These calculated values have been blurred a little, so none is exact.

Modelling molybdenum ditelluride (0001) [P63/mmc] covered by ruthenium (0001) [P63/mmc] (remark: this method failed a lab check: work of separation) with approximate r²SCAN+rVV10, one finds that the work of interfacial separation is 1.81 J/m^2.
Estimated barrier height for electrons going from MoTeSe to PtSeS for PtSeS on MoTeSe (approximate r²SCAN+rVV10 with HSE06 band edges): about -0.2 eV.
Our approximate HSE06+SOC estimate of the barrier height for holes going from ZnSe0.0625Te0.9375 to CdS0.75Te0.25 for ZnSe0.0625Te0.9375/CdS0.75Te0.25 on ZnTe(001) is about 0.84 eV.
Within the approximate PBE0 approximation, the Eb for (Ga_Mg-N_O)[0] formed from Ga_Mg[1+] + N_O[1-] (isolated defects minus complex) for a gallium–nitrogen defect pair (GaMg–NO) in magnesia takes the value 1.21 eV.
Estimated ΔΦBn for the arsenic dopant replacing silicon at site 1 of atomic plane 4 (coordinated by 4 Si) at the interface between silicon and amorphous Ti0.33Si0.67, sample 3 (approximate r²SCAN (VASP, unrelaxed)): about -0.91 eV.
The approximate r²SCAN+rVV10 with HSE06 band edges result for the electron barrier height of a molybdenum disilicide (001) [I4/mmm] contact on gallium phosphide (110) [F-43m] (remark: this method failed a lab check: a barrier's change between two metals on one substrate) is about 0.93 eV.
The approximate r²SCAN data give the (1+/0) donor level above the valence band for a molybdenum–nitrogen defect pair (MoW–NSe) in 2H-tungsten diselenide (remark: at or just beyond a band edge in HSE06) as 0.08 eV.
Method: approximate r²SCAN; property: E_rel (lowest found at r = 3.11 Å, q = -2, zero at the nearest pair); structure: a boron–carbon defect pair (BSi–CN) in beta-silicon nitride (P63/m); value: -0.06 eV.
Entry for the PtGeSe (010) [Pca21]/silicon carbide (100) [F-43m] interface: approximate r²SCAN+rVV10 with HSE06 band edges barrier height for holes going from PtGeSe to SiC = about 0.90 eV.
